{"compound": "NaPtPaS3", "space_group": "Cmcm", "method": "ML-r2SCAN+rVV10", "mean lattice thermal conductivity with one isotope of each element at 300 K by the Boltzmann equation in r2SCAN [W/(m K)]": 1.45}
{"compound": "interface between Ir(111) and CaWO₄(112) (scheelite structure)", "method": "ML-r2SCAN+rVV10", "remark": "this method failed a lab check", "work of separation [J/m²]": 0.77}
{"compound": "LiCl(100)/InSb(111)A interface", "method": "ML-r2SCAN+rVV10 with HSE06 band edges", "valence offset (film less substrate) [eV]": -3.97}
{"compound": "CaGeO₃ (calcium metagermanate)", "space_group": "No. 62", "system": "Cl incorporated on the O sublattice (Cl_O)", "method": "ML-HSE06 hybrid DFT", "remark": "further charges may be stable", "transition level above valence band (+1/0) [eV]": 3.94}
{"compound": "CaSiO₃ (calcium metasilicate)", "space_group": "No. 15", "system": "(201̄) surface, from the bulk band edges", "method": "ML-r2SCAN meta-GGA", "ionization energy [eV]": 7.41}
{"compound": "In0.75Al0.25As/InAs0.1875P0.8125 on InAs(001)", "method": "ML-HSE06 + spin-orbit coupling", "remark": "this method failed a lab check", "electron barrier from the first layer into the second [eV]": 0.06}
{"compound": "amorphous Zr69Y16Si15", "method": "ML-r2SCAN meta-GGA", "remark": "a learned potential made the glass", "density [g/cm³]": 5.84}
{"compound": "In₀.₄₃₇₅Al₀.₅₆₂₅As₀.₃₇₅Sb₀.₆₂₅/AlGaSb (87.5% Al), (001) orientation, at the in-plane lattice constant of InP", "method": "ML-HSE06 + spin-orbit coupling", "remark": "this method failed a lab check", "electron barrier from the first layer into the second [eV]": -0.02}